an AlGaN (18.75% Al)/InAs heterostructure (substrate: Al0.1875Ga0.8125N(0001)) was studied in ML-HSE06 + SOC (remark: this method failed a lab check), where its valence-band offset (Al0.1875Ga0.8125N minus InAs) equals -1.37 eV.
Within ML-HSE06 + SOC, an InAlAs (31.25% In)/InAlP (87.5% In) heterostructure (substrate: InAs0.6875P0.3125(110)) (remark: this method failed a lab check) is found to have a valence-band offset (In0.3125Al0.6875As minus In0.875Al0.125P) of 0.19 eV.
InAs0.9375P0.0625/Hg0.1875Mg0.8125S0.0625Se0.9375 on InAs(001) was studied in ML-HSE06 + SOC (remark: this method failed a lab check), where its valence-band offset (InAs0.9375P0.0625 minus Hg0.1875Mg0.8125S0.0625Se0.9375) equals 1.14 eV.
Within ML-HSE06 + SOC, Si0.5Ge0.5/Si0.46875Ge0.5Sn0.03125 on In0.375Ga0.625P(001) (remark: this method failed a lab check) is found to have a valence-band offset (Si0.5Ge0.5 minus Si0.46875Ge0.5Sn0.03125) of -0.05 eV.
a Si0.40625Ge0.5Sn0.09375/ZnS0.5Se0.125Te0.375 heterostructure (substrate: Si(001)) was studied in ML-HSE06 + SOC (remark: this method failed a lab check), where its valence-band offset (Si0.40625Ge0.5Sn0.09375 minus ZnS0.5Se0.125Te0.375) equals 0.93 eV.
Within ML-HSE06 + SOC, an InAsP (68.75% P)/InGaAs (93.75% In) heterostructure (substrate: InP(001)) (remark: this method failed a lab check) is found to have a valence-band offset (InAs0.3125P0.6875 minus In0.9375Ga0.0625As) of -0.37 eV.
a Si0.71875Ge0.25Sn0.03125/Si heterostructure (substrate: GaAs(110)) was studied in ML-HSE06 + SOC (remark: this method failed a lab check), where its valence-band offset (Si0.71875Ge0.25Sn0.03125 minus Si) equals 0.18 eV.
a GaAsP (68.75% P)/InAlAs (6.25% In) heterostructure (substrate: Si0.25Ge0.75(001)) was studied in ML-HSE06 + SOC (remark: this method failed a lab check), where its valence-band offset (GaAs0.3125P0.6875 minus In0.0625Al0.9375As) equals 0.27 eV.
GaAs0.9375P0.0625/Zn0.875Mg0.125Se on Ge(110) was studied in ML-HSE06 + SOC (remark: this method failed a lab check), where its valence-band offset (GaAs0.9375P0.0625 minus Zn0.875Mg0.125Se) equals 1.04 eV.
AlAs0.4375Sb0.5625/GaAs0.875Sb0.125 on InP(001) was studied in ML-HSE06 + SOC (remark: this method failed a lab check), where its valence-band offset (AlAs0.4375Sb0.5625 minus GaAs0.875Sb0.125) equals -0.24 eV.
an In0.1875Al0.75Ga0.0625As/AlGaAs (6.25% Al) heterostructure (substrate: GaAs(001)) was studied in ML-HSE06 + SOC (remark: this method failed a lab check), where its valence-band offset (In0.1875Al0.75Ga0.0625As minus Al0.0625Ga0.9375As) equals -0.32 eV.
Within ML-HSE06 + SOC, an InGaSb (31.25% In)/AlGaSb (43.75% Al) heterostructure (substrate: InP0.75Sb0.25(001)) (remark: this method failed a lab check) is found to have a valence-band offset (In0.3125Ga0.6875Sb minus Al0.4375Ga0.5625Sb) of 0.30 eV.
Within ML-HSE06 + SOC, an InAlP (68.75% In)/In0.25Al0.75As0.625Sb0.375 heterostructure (substrate: InP(001)) (remark: this method failed a lab check) is found to have a valence-band offset (In0.6875Al0.3125P minus In0.25Al0.75As0.625Sb0.375) of -0.60 eV.
GaP0.75Sb0.25/GaAs0.0625Sb0.9375 on GaAs(110) was studied in ML-HSE06 + SOC (remark: this method failed a lab check), where its valence-band offset (GaP0.75Sb0.25 minus GaAs0.0625Sb0.9375) equals -1.02 eV.
Within ML-HSE06 + SOC, a CdSSe (18.75% Se)/In0.5625Ga0.4375As0.75P0.25 heterostructure (substrate: InP(110)) (remark: this method failed a lab check) is found to have a valence-band offset (CdS0.8125Se0.1875 minus In0.5625Ga0.4375As0.75P0.25) of -1.16 eV.
an InGaAs (75% In)/Hg0.125Zn0.375Mg0.5S0.125Te0.875 heterostructure (substrate: CdSe0.375Te0.625(110)) was studied in ML-HSE06 + SOC (remark: this method failed a lab check), where its valence-band offset (In0.75Ga0.25As minus Hg0.125Zn0.375Mg0.5S0.125Te0.875) equals 0.55 eV.
an InAsSb (12.5% Sb)/In0.25Al0.375Ga0.375As0.25Sb0.75 heterostructure (substrate: GaSb(001)) was studied in ML-HSE06 + SOC (remark: this method failed a lab check), where its valence-band offset (InAs0.875Sb0.125 minus In0.25Al0.375Ga0.375As0.25Sb0.75) equals -0.21 eV.
a ZnMgSe (81.25% Zn)/AlAs heterostructure (substrate: GaP(001)) was studied in ML-HSE06 + SOC (remark: this method failed a lab check), where its valence-band offset (Zn0.8125Mg0.1875Se minus AlAs) equals -0.61 eV.
Within ML-HSE06 + SOC, InAs0.0625P0.9375/AlAs on InP(001) (remark: this method failed a lab check) is found to have a valence-band offset (InAs0.0625P0.9375 minus AlAs) of -0.02 eV.
Within ML-HSE06 + SOC, a SiSn (3.125% Sn)/InAlAs (56.25% In) heterostructure (substrate: GaSb(110)) (remark: this method failed a lab check) is found to have a valence-band offset (Si0.96875Sn0.03125 minus In0.5625Al0.4375As) of 0.37 eV.
Within ML-HSE06 + SOC, In0.8125Al0.1875As/In0.6875Ga0.3125As0.4375P0.5625 on ZnTe(001) (remark: this method failed a lab check) is found to have a valence-band offset (In0.8125Al0.1875As minus In0.6875Ga0.3125As0.4375P0.5625) of -0.03 eV.
Within ML-HSE06 + SOC, an Al0.8125Ga0.1875As0.9375Sb0.0625/InGaAs (6.25% In) heterostructure (substrate: GaAs(001)) (remark: this method failed a lab check) is found to have a valence-band offset (Al0.8125Ga0.1875As0.9375Sb0.0625 minus In0.0625Ga0.9375As) of -0.34 eV.
InAs/In0.625Ga0.375As on AlAs0.6875Sb0.3125(110) was studied in ML-HSE06 + SOC (remark: this method failed a lab check), where its valence-band offset (InAs minus In0.625Ga0.375As) equals 0.15 eV.
an InGaAs (56.25% In)/ZnSTe (62.5% Te) heterostructure (substrate: In0.625Ga0.375As(001)) was studied in ML-HSE06 + SOC (remark: this method failed a lab check), where its valence-band offset (In0.5625Ga0.4375As minus ZnS0.375Te0.625) equals 0.27 eV.
a Si/AlGaP (6.25% Al) heterostructure (substrate: Si0.5Ge0.5(001)) was studied in ML-HSE06 + SOC (remark: this method failed a lab check), where its valence-band offset (Si minus Al0.0625Ga0.9375P) equals 0.17 eV.
Within ML-HSE06 + SOC, In0.5Al0.5As0.5625Sb0.4375/In0.875Ga0.125As on GaAs(001) (remark: this method failed a lab check) is found to have a valence-band offset (In0.5Al0.5As0.5625Sb0.4375 minus In0.875Ga0.125As) of 0.25 eV.
an InGaAs (31.25% In)/Al0.875Ga0.125As0.625Sb0.375 heterostructure (substrate: InP(001)) was studied in ML-HSE06 + SOC (remark: this method failed a lab check), where its valence-band offset (In0.3125Ga0.6875As minus Al0.875Ga0.125As0.625Sb0.375) equals 0.12 eV.
Within ML-HSE06 + SOC, an AlGaAs (31.25% Al)/In0.25Al0.625Ga0.125P heterostructure (substrate: GaAs(001)) (remark: this method failed a lab check) is found to have a valence-band offset (Al0.3125Ga0.6875As minus In0.25Al0.625Ga0.125P) of 0.60 eV.
a HgZnS (31.25% Hg)/InGaP (6.25% In) heterostructure (substrate: Si0.25Ge0.75(001)) was studied in ML-HSE06 + SOC (remark: this method failed a lab check), where its valence-band offset (Hg0.3125Zn0.6875S minus In0.0625Ga0.9375P) equals -0.72 eV.
Within ML-HSE06 + SOC, AlAs/GaAs0.25P0.75 on In0.3125Ga0.6875As(001) (remark: this method failed a lab check) is found to have a valence-band offset (AlAs minus GaAs0.25P0.75) of -0.43 eV.
Within ML-HSE06 + SOC, an In0.125Al0.875As0.0625Sb0.9375/InAs heterostructure (substrate: GaSb(001)) (remark: this method failed a lab check) is found to have a valence-band offset (In0.125Al0.875As0.0625Sb0.9375 minus InAs) of 0.26 eV.
Within ML-HSE06 + SOC, a GaAsSb (81.25% Sb)/GaAs heterostructure (substrate: In0.125Al0.875As(110)) (remark: this method failed a lab check) is found to have a valence-band offset (GaAs0.1875Sb0.8125 minus GaAs) of 0.91 eV.